Estimates, from a fitted model

For each compound: ML-estimated thermal conductivity [W/mK]; ML-estimated volume per atom V₀ [Å³]; ML-estimated temperature of fusion [K]; ML-estimated Young modulus [gigapascals]; ML-estimated linear thermal expansion coefficient [ppm/K]
KEu(CoAs)₄ 9.3 18.35 1329 84 19.1
monoclinic Nb₂PdS₆ (#12) 12.6 18.97 1440 63 12.3
Ga₂GeHgS₆ 1.04 22.3 1130 56 8.7
CaGaSeO 3.53 19.80 1418 73 11.6
KTl3GaPSe5 0.311 28.6 788 24.3 20.4
RbPd₂Br₅ 0.92 29.9 653 17.8 30.5
Cu4GeP8 2.96 16.75 1037 131 9.9
BaBiPbS₃F 0.71 25.3 1167 56 17.7
AgBiTeO 0.61 21.3 1071 54 19.4
ZrC0.9O0.1 27.4 12.98 3475 399 7.5
ZrIrAs 5.4 16.68 2104 216 8.5
BAs₀.₂₂Sb₀.₇₈ 132 16.74 1521 212 4.6
Zr₁.₁₂Ir₀.₉₈As₀.₇₆₅B₀.₁₃₅ 3.75 16.62 2093 212 8.5
TmAuAs 2.04 20.6 1712 110 13.1
Ba3LiCl7 0.97 28.0 1039 34.5 31.0
cubic PrFe₄O₁₂ (#204) 3.78 11.58 1249 140 9.6
Si₂Co₂O₇ 7.4 10.39 1535 186 7.5
CsRb₂Ho₃S₆ 2.01 27.6 1836 70 15.3
Tl₀.₀₈₈Cu₀.₇₉₂Ag₀.₁InTe₂ 1.64 30.2 987 46.0 9.4
RbGeB₃S₇ 2.17 21.6 941 36.9 17.0
NdCoO 4.51 15.83 1789 119 10.1
Hg0.05Pb0.95O2 7.5 13.92 1305 115 4.6
CsHoNiTe3 0.78 32.8 1366 34.2 21.4
orthorhombic Rb₂Ba₃O₄ (#72) 1.00 23.6 1408 47.6 17.6